Rough figures, taken from calculations and perturbed at random

Within approximate HSE06, Ga vacancy in InGaZnO4 (P2/m) (an ordered alloy) (remark: the host may rearrange around v_Ga(0); v_Ga can rearrange into a lower defect) is found to have a (0/3-) CTL above the VBM of 1.82 eV.
Within approximate HSE06, Sc replacing Mg paired with an O-site vacancy in Mg1 O1 (Fm-3m) is found to have a complex binding energy (energy cost of separating the pair) for Fermi energy at mid-gap of -0.32 eV.
Within approximate HSE06, F replacing N paired with Sn replacing Ga in alpha-GaN is found to have a complex binding energy (energy cost of separating the pair) for (F_N–Sn_Ga)^{+} formed from F_N^{0} + Sn_Ga^{+} of 1.93 eV.
N on C's site next to N on C's site in 4H-SiC (P63mc) was studied in approximate HSE06, where its complex binding energy (energy cost of separating the pair) for neutral defects equals 0.57 eV.
Within approximate HSE06, Si replacing B paired with a N-site vacancy in c-BN (remark: v_N can rearrange into a lower defect) is found to have a complex binding energy (energy cost of separating the pair) for neutral defects of 5.26 eV.
Sc replacing Hf paired with Ti replacing Hf in monoclinic HfO2 was studied in approximate HSE06 (remark: the host may rearrange around Sc_Hf–Ti_Hf(+1)), where its (2+/+) CTL above the VBM equals -0.11 eV.
A Zr-site vacancy paired with H in an interstitial position in monoclinic ZrO2 (P21/c) was studied in approximate HSE06 (remark: the host may rearrange around v_Zr–H_i(+1); the host may rearrange around v_Zr(0); v_Zr can rearrange into a lower defect), where its complex binding energy (energy cost of separating the pair) for Fermi level at the host's own trapped hole's level equals 1.2 eV.
A Se-site vacancy paired with a Se-site vacancy in zinc-blende ZnSe (F-43m) was studied in approximate HSE06, where its complex binding energy (energy cost of separating the pair) for neutral defects equals 0.69 eV.
Mg replacing Si paired with N replacing O in alpha-quartz SiO2 was studied in approximate HSE06 (remark: Mg_Si–N_O can rearrange into a lower defect), where its (2+/+) CTL above the VBM equals 2.05 eV.
Within approximate r2SCAN, interstitial Fe (Fe_i) diffusion in θ-Al2O3 (C2/m) (1+ charge state, unpaired electrons: 3) is found to have an Em along [0 1 0] of 0.12 eV.
Within approximate HSE06, antisite Ga on the As sublattice paired with Li in an interstitial position in zinc-blende GaAs is found to have a complex binding energy (energy cost of separating the pair) for (Ga_As–Li_i)^{+} formed from Ga_As^{0} + Li_i^{+} of -0.04 eV.
Zr replacing In paired with Zr replacing In in bixbyite In2O3 was studied in approximate HSE06, where its complex binding energy (energy cost of separating the pair) for (Zr_In–Zr_In)^{2+} formed from Zr_In^{+} + Zr_In^{+} equals 0.25 eV.